Estimated by a model fitted to DFT

estimated r²SCAN gives B migration by the interstitial mechanism in CaF2 (Fm-3m) (fluorite-type, charge +1) a migration barrier of 0.95 eV.
surrogate HSE gives vacancy-assisted diffusion of substitutional La on Ga sites in zinc-blende GaSb (3+ charge state) a migration barrier of 2.11 eV.
estimated r²SCAN predicts that Ta migration by the interstitial mechanism in TiO2 (P42/mnm) (rutile, charge +5) has a migration barrier of 1.33 eV.
ML-r²SCAN predicts that vacancy-assisted diffusion of substitutional Mg on Au sites in fcc Au has a migration barrier of 0.62 eV.